Provenance: each value below was estimated by a machine-learned model emulating the named method, and none was calculated or measured. Some random noise has been added.

Using ML-estimated r2SCAN, we find that the interfacial work of separation (both surfaces relaxed, impurity retained by the one that binds it more strongly) for Ru(0001) in contact with PdCoO₂(011̄2) across an interface containing 10.2 nitrogen atoms per square nanometre (remark: not checked against measurements) is 1.5 J/m2.
When the Ta(110)/Ti-terminated Ti₅Si₃(0001) interface with 7.0e14 atoms/cm² of fluorine (remark: this method has passed no lab check, and failed one on pairs that react) is treated with ML-estimated r2SCAN+rVV10, the relaxed film-substrate work of separation is about 1.4 J/m2.
With the ML-estimated r2SCAN functional, the relaxed work of separation (cost per unit area of detaching the film, with the impurity on the more favourable face) for the CuPd(110)/IrO₂(100) interface after the addition of zirconium impurities at 5.9e14 cm⁻² (remark: not checked against measurements) works out to about 0.9 J/m2.
For Pb(111) on NaCl(001) with 2.4 atoms of chlorine per square nanometre trapped beneath the film (remark: not checked against measurements), the interfacial work of separation at the ML-estimated r2SCAN level of theory is 0.1 J/m2.
Property: relaxed separation work (lower of the values for leaving the impurity on the film or on the substrate); system: a film of Ir(111) on Nb₂O₅(110) with 9.5e14 atoms/cm² of chlorine at the interface (remark: not checked against measurements); ML-estimated r2SCAN value: about 0.24 J/m2.
For the relaxed interfacial work of separation for baddeleyite-type ZrO₂(111) covered first with manganese at an areal density of 12.1 nm^-2 and then with Pd(111) (remark: not checked against measurements), the ML-estimated r2SCAN value is 1.6 J/m2.
Turning to Ru(0001) in contact with Y₂SiO₅(1̄11) across an interface containing manganese at 0.17 monolayer coverage (remark: not checked against measurements), the ML-estimated r2SCAN film-substrate work of separation (including relaxation, with the impurity remaining on the surface where it is more stable) amounts to about 1.05 J/m2.
Using ML-estimated r2SCAN+rVV10, we find that the work of separation after relaxation for the interface between Co(0001) and MgGa₂O₄(001) containing an amount of hydrogen equivalent to 1/4 ML (remark: this method failed a lab check: a work of adhesion's change between two substrates) is about 0.8 J/m2.
Within the ML-estimated r2SCAN approximation, the relaxed work of adhesion for a layer of Cu(111) on a substrate of RhSi(001) with titanium at 0.60 monolayer coverage sandwiched between them (remark: not checked against measurements) takes the value 3.1 J/m2.
Based on ML-estimated r2SCAN, the work of separation after relaxation for Rh(111) on ZrSiO₄(100) with 1.0e15 boron atoms per square centimetre trapped beneath the film (remark: not checked against measurements) is estimated at 0.5 J/m2.
Estimated relaxed work of separation for Ag(001)/SrMoO₃(110) with 2.3 oxygen atoms per square nanometre between film and substrate (remark: this method has passed no lab check, and failed one on pairs that react) (ML-estimated r2SCAN+rVV10): 0.8 J/m2.
Based on ML-estimated r2SCAN+rVV10, the interfacial work of separation (both surfaces relaxed, impurity retained by the one that binds it more strongly) for an overlayer of TiN(001) on Ti-terminated Ti₂AlC(0001) with aluminum at an areal density of 13.5 nm^-2 at the buried interface (remark: this method has passed no lab check, and failed one on pairs that react) is estimated at 1.57 J/m2.
ML-estimated r2SCAN work of adhesion (energy per area to part the interface into relaxed surfaces, leaving the impurity where the energy is lower) for an overlayer of Nb(110) on S-terminated Ti₂SC(0001) with hydrogen impurities at 9.0e14 cm⁻² at the buried interface (remark: not checked against measurements): about 1.7 J/m2.
ML-estimated r2SCAN+rVV10 | C-terminated WC(0001) covered first with carbon at a coverage of 0.46 ML and then with Ru(0001) (remark: this method has passed no lab check, and failed one on pairs that react) | relaxed work of separation (cost per unit area of detaching the film, with the impurity on the more favourable face) | 3.4 J/m2
ML-estimated r2SCAN+rVV10 puts the relaxed separation work (lower of the values for leaving the impurity on the film or on the substrate) for a film of Ta(110) on β-gallia-type Al₂O₃(100) with a sheet density of 6.1e14 nitrogen atoms per cm² at the interface (remark: this method failed a lab check: a work of adhesion's change between two substrates) at about 0.66 J/m2.
For the work of separation for Ru(0001) deposited over sulfur at 1/4 monolayer coverage on baddeleyite-type HfO₂(111) (remark: not checked against measurements), the ML-estimated r2SCAN value is 0.1 J/m2.
Method: ML-estimated r2SCAN+rVV10; property: relaxed separation work (lower of the values for leaving the impurity on the film or on the substrate); structure: an overlayer of Ru(0001) on baddeleyite-type HfO₂(111) with oxygen at 1/4 monolayer coverage at the buried interface (remark: this method failed a lab check: a work of adhesion's change between two substrates); value: about 1.65 J/m2.
For the work of separation after relaxation for the Sb(0001)-on-CoSi₂(111) interface carrying fluorine at a dose of 5.5e14 cm^-2 (remark: not checked against measurements), the ML-estimated r2SCAN value is about 0.2 J/m2.
